Estimates for ideal, clean interfaces

crystal	functional	remark	ideal work of separation [J m⁻²]
Li2AgSb(110) [F-43m]/NiF2(110) [P4_2/mnm] interface	estimated r2SCAN+rVV10	-	1.21
BeS(110) [F-43m]/Bi2O3(010) [P2_1/c] interface	estimated r2SCAN+rVV10	-	0.43
Zr5Te6(10-11) [P-3m1]/Rb2PtS2(011) [Immm] interface	estimated r2SCAN+rVV10	this method failed a lab check: work of separation	0.39
Pm-3m Na3OCl(110) on Fm-3m BaS(100)	estimated r2SCAN+rVV10	-	0.44